All results below come from a machine-learned surrogate that estimates what the named method would give; none is a calculation or measurement. Some random noise has been added.

As for Ti occupying one Zn site in the first coordination shell of O at an interstitial site in wurtzite ZnO, the binding energy (energy released when two neutral defects form a neutral pair) with surrogate HSE06 comes out at 3.0 eV.
Note that the surrogate r2SCAN interfacial segregation energy (energy at the preferred interface site, taking the semiconductor interior as zero) for the Mo2C/SiGe(001) heterointerface hosting Bi on the Si sublattice (remark: an idealized interface) is -0.89 eV.
For the relaxed work of adhesion of an overlayer of Nb(110) on Pb-ended tetragonal perovskite-type PbTiO3(100) with 1.1e15 B atoms per square centimetre at the buried interface (remark: not checked against measurements), surrogate r2SCAN yields about 1.08 J/m2.
For the binding energy (neutral pair relative to its separate neutral parts, positive if bound) of a defect pair in SiGe, ordered as zinc blende (the real alloy is random) with In at a site normally held by Ge next to the Cr-on-Si substitution, surrogate HSE06 yields 0.06 eV.
For reference, the surrogate HSE06 pair dissociation energy (energy needed to split the neutral pair into isolated neutral defects) for the nearest-neighbour configuration of the Ta_Ge substitutional defect and substitutional Mn on the Ge site in germanium is 2.3 eV.
Surrogate HSE06 puts the neutral-pair binding energy for a complex of Ni occupying one Al site and the N interstitial at nearest-neighbour separation in rhombohedral LaAlO3 at 1.7 eV.
For substitutional Se at the plane of contact between ScB12 (relaxed from COD 1511397) and Si(001) (remark: an idealized interface), we find the surrogate r2SCAN best-site segregation energy (interface minus semiconductor interior) to be -2.5 eV.
Surrogate HSE06 neutral-pair binding energy for a complex of interstitial Pt and one Se atom in place of a host O atom at nearest-neighbour separation in SnO2 (P42/mnm): 1.4 eV.
We consider one Ru atom in an interstitial position at the junction of ScIr (relaxed from COD 1537629) and Si(110) (remark: an idealized interface), for which the surrogate r2SCAN segregation energy is about -1.7 eV.
Based on surrogate HSE06, the pair binding energy (energy of the isolated neutral defects minus that of the neutral pair) for a vacancy on the As sublattice in the first coordination shell of the Zn-on-B substitution in BAs is estimated at 2.35 eV.
For a system consisting of Sc(0001)/B-ended ZrB2(0001) (aluminium diboride structure) with 11.5 atoms/nm² of P between film and substrate (remark: this method has passed no lab check, and failed one on pairs that react), the surrogate r2SCAN+rVV10 relaxed work of separation (impurity left on the energetically preferred surface) is 0.41 J/m2.
We consider a defect pair in SiGe (F-43m) with one Zn atom in an interstitial position next to S on the Si sublattice, for which the surrogate HSE06 binding energy (drop in energy from two distant neutral defects to one neutral pair) is 2.1 eV.
Surrogate r2SCAN+rVV10 predicts the relaxed work of separation (cost per unit area of detaching the film, with the impurity on the more favourable face) for the W(110)/α-cristobalite-type SiO2(101) junction incorporating H at 1 monolayer coverage (remark: this method failed a lab check: a work of adhesion's change between two substrates) to be 0.4 J/m².
Surrogate HSE06 predicts the neutral complex binding energy for a defect pair in rutile GeO2 with one Si atom in place of a host Ge atom next to the O vacancy to be 0.1 eV.
For the defect-defect binding energy for the nearest-neighbour pair of an empty Si lattice site and Au occupying one Hf site in hafnon, HfSiO4 (remark: all defects neutral), the surrogate HSE06 value is about 1.37 eV.
When the Hf interstitial as a nearest neighbour of interstitial Ru in GaP (F-43m) is treated with surrogate HSE06, the binding energy (drop in energy from two distant neutral defects to one neutral pair) is 1.8 eV.
In this work, the segregation energy (final minus initial energy as the dopant leaves the semiconductor interior for the best interface site) for As occupying one Si site at the boundary between Si(001) and a film of Hf3Si2 (remark: an idealized interface) at the surrogate r2SCAN level is about -1.0 eV.
